# Properties predicted by machine learning (not calculations)

[ML-r2SCAN+rVV10] PdP2F12 (P-1, triclinic), calculated at 300 K: frequency below which heat is carried (50%) = 41 cm-1
[ML-r2SCAN+rVV10] ordered Mg0.25Cd0.75S (P-43m, cubic), calculated at 300 K: frequency below which heat is carried (50%) = 33 cm-1
[ML-r²SCAN] Sc5LiS8 (F-43m, cubic), calculated at 300 K: frequency below which heat is carried (50%) = 50 cm-1
[ML-r²SCAN] Zr3Li4TeS7 (P1, triclinic), calculated at 300 K: frequency below which heat is carried (50%) = 41 cm-1
[ML-r²SCAN] Cu3ZrO2(AsO4)2 (P4/nmm), at 300 K: frequency below which heat is carried (50%) = 59 cm-1
[ML-r²SCAN] SnNb6Sr13O31 (Pc, monoclinic), calculated at 300 K: frequency below which heat is carried (50%) = 43 cm-1
[ML-r²SCAN] Sn2Cu4Cd2Mg2Se11 (P-3, trigonal), calculated at 300 K: frequency below which heat is carried (50%) = 24 cm-1
[ML-r2SCAN+rVV10] protactinium tetrachloride (PaCl4) (I41/amd, tetragonal), calculated at 300 K: frequency below which heat is carried (50%) = 37 cm-1
[ML-r²SCAN] Nb2Y3SbO12 (P2/c, monoclinic), calculated at 300 K: frequency below which heat is carried (50%) = 63 cm-1
[ML-r2SCAN+U] InCoSeO6 (Ccc2), at 300 K: frequency below which heat is carried (50%) = 87 cm-1
[ML-r2SCAN+U] ZrKCsF6 (Pnma, orthorhombic), calculated at 300 K: frequency below which heat is carried (50%) = 41 cm-1
[ML-r2SCAN+U] FeGaAl2O6 (R3), at 300 K: frequency below which heat is carried (50%) = 94 cm-1
[ML-r2SCAN+rVV10] Sr4GeI4 (C2/m, monoclinic), calculated at 300 K: frequency below which heat is carried (50%) = 29 cm-1
[ML-r2SCAN+rVV10] Pt3SrSe4 (R3m, rhombohedral), calculated at 300 K: frequency below which heat is carried (50%) = 34 cm-1
[ML-r²SCAN] LaSeO4F (C2/m, monoclinic), calculated at 300 K: frequency below which heat is carried (50%) = 45 cm-1
[ML-r²SCAN] Ca2K21Ge2AsP12 (C2, monoclinic), calculated at 300 K: frequency below which heat is carried (50%) = 30 cm-1
[ML-r²SCAN] YLu3O6 (R-3, rhombohedral), calculated at 300 K: frequency below which heat is carried (50%) = 50 cm-1
[ML-r2SCAN+rVV10] Bi2MnPu3K3S11 (P4mm, tetragonal), calculated at 300 K: frequency below which heat is carried (50%) = 30 cm-1
[ML-r²SCAN] tellurium trioxide (TeO3) (P63/mcm, hexagonal), calculated at 300 K: frequency below which heat is carried (50%) = 94 cm-1
[ML-r²SCAN] C4H10NO5P (P-1, triclinic), calculated at 300 K: frequency below which heat is carried (50%) = 52 cm-1
[ML-r2SCAN+U+rVV10] SnCoF6 (P-1), at 300 K: frequency below which heat is carried (50%) = 57 cm-1
[ML-r2SCAN+U] Mo7WHf8Li16O48 (R3, rhombohedral), calculated at 300 K: frequency below which heat is carried (50%) = 53 cm-1
[ML-r2SCAN+U] cobalt antimonate (CoSb2O6) (P-31m, trigonal), calculated at 300 K: frequency below which heat is carried (50%) = 80 cm-1
[ML-r²SCAN] C4HBr2NO2 (P21/c, monoclinic), calculated at 300 K: frequency below which heat is carried (50%) = 39 cm-1
[ML-r²SCAN] SrB2S4O16 (P-1, triclinic), calculated at 300 K: frequency below which heat is carried (50%) = 71 cm-1
[ML-r²SCAN] Pb2HfBaO7 (C2, monoclinic), calculated at 300 K: frequency below which heat is carried (50%) = 41 cm-1
[ML-r²SCAN] HAlO2 (Fd-3m), at 300 K: frequency below which heat is carried (50%) = 150 cm-1
[ML-r²SCAN] BrAgNpF6 (P42nm, tetragonal), calculated at 300 K: frequency below which heat is carried (50%) = 30 cm-1
[ML-r²SCAN] Mg2HfO4 (C2/m), at 300 K: frequency below which heat is carried (50%) = 58 cm-1
[ML-r²SCAN] TiNiNd2O6 (P21/c, monoclinic), calculated at 300 K: frequency below which heat is carried (50%) = 55 cm-1
[ML-r²SCAN] Ni3Cr4Se3O9 (P21, monoclinic), calculated at 300 K: frequency below which heat is carried (50%) = 56 cm-1
[ML-r2SCAN+rVV10] Al2BaSe4 (I422, tetragonal), calculated at 300 K: frequency below which heat is carried (50%) = 52 cm-1